Neural-network predictions for materials that may not exist (not simulated directly).

Hf2 P1 V3 in Pmn2₁, orthorhombic by ML-DFT (r2SCAN) -> minimum principal-axis bare plasma energy ħω_p,min 1.79 eV
Au4 Mg1 Y1 in F4̄3m, cubic by ML-DFT (r2SCAN) -> minimum principal-axis bare plasma energy ħω_p,min 4.73 eV
Ag1 Cu5 in Cmmm, orthorhombic by ML-DFT (r2SCAN) -> minimum principal-axis bare plasma energy ħω_p,min 8.63 eV
Au6 In1 Zn5 in Cmmm, orthorhombic by ML-DFT (r2SCAN) -> minimum principal-axis bare plasma energy ħω_p,min 8.21 eV
Ba3 Pt4 Sb4 in Immm, orthorhombic by ML-DFT (r2SCAN) -> minimum principal-axis bare plasma energy ħω_p,min 2.21 eV
Au1 Gd1 In1 Pd1 V2 in I4/mmm, tetragonal by ML-DFT (r2SCAN) -> minimum principal-axis bare plasma energy ħω_p,min 2.13 eV
Al1 Ga3 Mg3 Pd2 in I4₁md, tetragonal by ML-DFT (r2SCAN) -> minimum principal-axis bare plasma energy ħω_p,min 5.13 eV
Ca1 Ge1 Pt3 Zn1 in I4/mmm, tetragonal by ML-DFT (r2SCAN) -> minimum principal-axis bare plasma energy ħω_p,min 3.67 eV
Mg2In2Ag4Sn in P1 by ML-DFT (r2SCAN) -> minimum principal-axis bare plasma energy ħω_p,min 5.40 eV
Ga2 La8 Pd1 in C2/m, monoclinic by ML-DFT (r2SCAN) -> minimum principal-axis bare plasma energy ħω_p,min 1.99 eV
Mn1 Ni2 Pt1 in I4̄m2, tetragonal by ML-DFT (r2SCAN) -> minimum principal-axis bare plasma energy ħω_p,min 3.83 eV
Fe1 Ni1 Te2 in P4̄m2, tetragonal by ML-r2SCAN+rVV10 -> minimum principal-axis bare plasma energy ħω_p,min 1.56 eV
P1 Pt6 Si1 in I4̄2m, tetragonal by ML-DFT (r2SCAN) -> minimum principal-axis bare plasma energy ħω_p,min 2.99 eV
Y2CoCuAl4 in Amm2 by ML-DFT (r2SCAN) -> minimum principal-axis bare plasma energy ħω_p,min 2.39 eV
Ag5 Ir1 Mg6 in P2/m, monoclinic by ML-DFT (r2SCAN) -> minimum principal-axis bare plasma energy ħω_p,min 5.53 eV
Au9 Bi1 Ga2 in P6/mmm, hexagonal by ML-DFT (r2SCAN) -> minimum principal-axis bare plasma energy ħω_p,min 4.98 eV
Ba1 O2 Zr2 in I4/mmm, tetragonal by ML-DFT (r2SCAN) -> minimum principal-axis bare plasma energy ħω_p,min 1.68 eV
Ga2 Y3 Zn1 in P3̄m1, trigonal by ML-DFT (r2SCAN) -> minimum principal-axis bare plasma energy ħω_p,min 3.00 eV
Y3PdSi3 in R-3 by ML-DFT (r2SCAN) -> minimum principal-axis bare plasma energy ħω_p,min 1.73 eV
Ba2Mg3PdSi4 in P-4m2 by ML-DFT (r2SCAN) -> minimum principal-axis bare plasma energy ħω_p,min 1.81 eV
Ru1 Ti8 Zn2 in Pnnm, orthorhombic by ML-DFT (r2SCAN) -> minimum principal-axis bare plasma energy ħω_p,min 1.53 eV
Al2 Au1 Ca1 Mg1 in I4/mmm, tetragonal by ML-DFT (r2SCAN) -> minimum principal-axis bare plasma energy ħω_p,min 4.85 eV
Au2 Cu1 Ge5 Pd1 in P2₁/c, monoclinic by ML-DFT (r2SCAN) -> minimum principal-axis bare plasma energy ħω_p,min 3.80 eV
Ag6 Al5 Ga1 in C2/m, monoclinic by ML-DFT (r2SCAN) -> minimum principal-axis bare plasma energy ħω_p,min 6.91 eV